Formula; Method; Remark; Threshold shift [V]
amorphous SiO2/HfO2 with an oxide layer of 75% Ge and 25% Rb; ML-DFT (r2SCAN); "a learned potential made the glass; this method failed a lab check; the HfO2 is largely crystalline"; -0.700
amorphous SiO2/HfO2 interface modified by an oxide layer of 50 at.% Al and 50 at.% Gd on a cation basis; ML-DFT (r2SCAN); "a learned potential made the glass; this method failed a lab check; the HfO2 is largely crystalline"; -0.207
amorphous SiO2/HfO2 interface modified by an oxide layer of 75 at.% Ca and 25 at.% V on a cation basis; ML-DFT (r2SCAN); "a learned potential made the glass; this method failed a lab check; the HfO2 is largely crystalline"; -0.661
amorphous SiO2/HfO2 with an oxide layer of 75% Mg and 25% Pm; ML-DFT (r2SCAN); "a learned potential made the glass; this method failed a lab check; the HfO2 is largely crystalline"; -0.413
amorphous SiO2/HfO2 interface modified by an oxide layer of 50 at.% Sc and 50 at.% Li on a cation basis; ML-DFT (r2SCAN); "a learned potential made the glass; this method failed a lab check; the HfO2 is largely crystalline"; -0.585
amorphous SiO2/HfO2 interface modified by an oxide layer of 75 at.% Be and 25 at.% Y on a cation basis; ML-DFT (r2SCAN); "a learned potential made the glass; this method failed a lab check; the HfO2 is largely crystalline"; -0.070
amorphous SiO2/HfO2 interface modified by an oxide layer of 75 at.% Gd and 25 at.% Lu on a cation basis; ML-DFT (r2SCAN); "a learned potential made the glass; this method failed a lab check; the HfO2 is largely crystalline"; -0.395
amorphous SiO2/HfO2 interface modified by an oxide layer of 75 at.% P and 25 at.% Ho on a cation basis; ML-DFT (r2SCAN); "a learned potential made the glass; this method failed a lab check; the HfO2 is largely crystalline"; -0.399
amorphous SiO2/HfO2 interface modified by an oxide layer of 50 at.% Mo and 50 at.% P on a cation basis; ML-DFT (r2SCAN); "a learned potential made the glass; this method failed a lab check; the HfO2 is largely crystalline"; -0.358
amorphous SiO2/HfO2 with an oxide layer of 75% Ga and 25% Pr; ML-DFT (r2SCAN); "a learned potential made the glass; this method failed a lab check; the HfO2 is largely crystalline"; -0.135
a-SiO2/(In,Ta)Ox/a-HfO2 (interlayer with In:Ta = 50:50 and 10.9×10¹⁴ cations cm⁻²); ML-DFT (r2SCAN); "a learned potential made the glass; this method failed a lab check; the HfO2 is largely crystalline"; -0.124
amorphous SiO2/HfO2 interface modified by an oxide layer of 75 at.% Mo and 25 at.% P on a cation basis; ML-DFT (r2SCAN); "a learned potential made the glass; this method failed a lab check; the HfO2 is largely crystalline"; -0.292
amorphous SiO2/HfO2 interface modified by an oxide layer of 75 at.% Ho and 25 at.% Ta on a cation basis; ML-DFT (r2SCAN); "a learned potential made the glass; this method failed a lab check; the HfO2 is largely crystalline"; -0.235
amorphous SiO2/HfO2 with an oxide layer of 50% Al and 50% Ta; ML-DFT (r2SCAN); "a learned potential made the glass; this method failed a lab check; the HfO2 is largely crystalline"; 0.065
amorphous SiO2/HfO2 interface modified by an oxide layer of 75 at.% P and 25 at.% La on a cation basis; ML-DFT (r2SCAN); "a learned potential made the glass; this method failed a lab check; the HfO2 is largely crystalline"; -0.541
a-SiO2/(In,Nb)Ox/a-HfO2 (interlayer with In:Nb = 50:50 and 10.9×10¹⁴ cations cm⁻²); ML-DFT (r2SCAN); "a learned potential made the glass; this method failed a lab check; the HfO2 is largely crystalline"; -0.139